# Output of a DFT surrogate for possibly hypothetical materials (not first-principles results)

| formula | symmetry | method | result |
|---|---|---|---|
| Co1 I3 La5 O16 | P-1, No. 2 | ML-r²SCAN shifted to the HSE06 gap | optical anisotropy Δn in the long-wavelength limit 0.079 |
| Ca2 Ga1 Zn1 | P21/m, No. 11 | ML-r2SCAN | reflectance dip wavelength 442 nm |
| O5 Sb1 V1 | P212121, No. 19 | ML-r2SCAN | average ħω_LO 73.0 meV |
| Sr3ZnSn3Ge2 | I4mm | ML-r2SCAN | σ_abs/V for a small spherical nanoparticle in water at λ = 700–1350 nm 5.62 μm²/μm³ |